Estimated by a model fitted to DFT

Hf0.5Zr0.5O2 in hafnia's polar orthorhombic form, with Hf and Zr in alternate (001) planes, La_Hf-Cr_i pair by ML-HSE06 (remark: shallow levels aren't counted) => ε(+3/+2) referenced to the valence band edge 1.38 eV
monoclinic HfO2, nearest-neighbor pair of an extra, interstitial Ni atom and substitutional Ba on the Hf sublattice by ML-predicted HSE06 (remark: shallow levels aren't counted) => transition level above valence band (-1/-2) 3.72 eV